formula; space group; functional; density of states effective mass for electrons [m0]
LiNpSe2 (lithium neptunium selenide); #166; ML-DFT-r2SCAN; 0.7